CaMg2Ni [P3m1, No. 156] by ML-DFT-r2SCAN -> elastic tensor component C44 19 GPa
CaLa3Si8 [R3m, No. 160] by ML-DFT-r2SCAN -> reflectance at the dip 48 %
Br4AuI3 [Pmc21] by ML-r2SCAN+rVV10 shifted to the HSE06 gap -> predicted optical absorption onset relative to Eg 0.27 eV
La2AlCu2Ge [Pm, No. 6] by ML-DFT-r2SCAN -> elastic tensor component C13 51 GPa
MgTiNi2Sb2 [I-42d, No. 122] by ML-DFT-r2SCAN -> electron polaron effective mass 1.2 mₑ
ordered Sn0.75Ge0.25S [R3m, No. 160], calculated at 300 K by ML-r2SCAN+rVV10 -> median velocity of the phonons responsible for heat conduction 1.7 km s⁻¹
MgPd4 [I4/mmm, No. 139] by ML-DFT-r2SCAN -> shear sound velocity 2.2 km s⁻¹
Ba3Y2Al4Pd3 [P6mm] by ML-DFT-r2SCAN -> ratio of bulk to shear moduli (K/G) 2.6
Tl5Re2O12 [C2/m, No. 12] by ML-DFT-r2SCAN -> average sound velocity 1.8 km s⁻¹
C2H4O6P2Sn2 [P21/c, No. 14] by ML-r2SCAN with spin–orbit coupling -> valence-band spin-splitting constant 0.000 eV Å
Zn3Ti2O7 [Cmc21, No. 36] by ML-r2SCAN+U and HSE06 -> ε0 − ε∞ 68
MnV2O6 [C2/m, No. 12] by ML-r2SCAN+U+rVV10 -> magnetic energy difference ΔE = E_other − EFM (lowest-energy other order) 0 meV per magnetic atom
SrZn3Tc2O8(OH)2 [R-3m] by ML-r2SCAN with spin–orbit coupling -> spin-splitting parameter α of the conduction band 0.000 eV Å
B2As2Te5 [P-3m1] by ML-r2SCAN+rVV10 shifted to the HSE06 gap -> refractive index nc at 589 nm 4.8
YbTa(LaO3)2 [Imm2, No. 44] by ML-DFT-r2SCAN -> N(EF) including spin-orbit coupling 0.53 per eV per atom
Sr3Ag3Au2 [P-62m, No. 189] by ML-DFT-r2SCAN -> lowest plasma frequency ωp 3.8 eV